Surrogate-model predictions for known or invented materials.

C24H30Br2Se2O6 in P-1 | ML-r2SCAN+rVV10 | energy separation ΔE to the next valence band 0.060 eV
SrSe2Cl10 in C2/c | ML-r2SCAN+rVV10 | energy separation ΔE to the next valence band 0.001 eV
Mg2SnGeAs2P2 in P-4m2 | ML-r²SCAN | energy separation ΔE to the next valence band 0.006 eV
AlHTe in P-6m2 | ML-r²SCAN | energy separation ΔE to the next valence band 0.063 eV
K4Pa3UO12 in Im-3m | ML-r²SCAN | energy separation ΔE to the next valence band 1.270 eV
SrCrO4 in Pnma | ML-r²SCAN | energy separation ΔE to the next valence band 0.002 eV
cesium magnesium tribromide in P6_3/mmc | ML-r2SCAN+rVV10 | energy separation ΔE to the next valence band 0.063 eV
LiAsSe2 in R-3 | ML-r²SCAN | energy separation ΔE to the next valence band 0.147 eV
Zn2GeAs4 in Pnma | ML-r²SCAN | energy separation ΔE to the next valence band 0.028 eV
Ba2BiScS5 in Cmc2_1 | ML-r2SCAN+rVV10 | energy separation ΔE to the next valence band 0.241 eV
Ac2SeSF2 in P-3m1 | ML-r²SCAN | energy separation ΔE to the next valence band 0.000 eV
CsAlTiO4 in Imm2 | ML-r²SCAN | energy separation ΔE to the next valence band 0.008 eV
Li2HgGeSe4 in Pmn2_1 | ML-r²SCAN | energy separation ΔE to the next valence band 0.005 eV
MnVGaO6 in P-1 | ML-r²SCAN | energy separation ΔE to the next valence band 0.113 eV
C7H5BrCl2O2 in P-1 | ML-r²SCAN | energy separation ΔE to the next valence band 0.027 eV
LiAlSb2O7 in C2 | ML-r²SCAN | energy separation ΔE to the next valence band 0.150 eV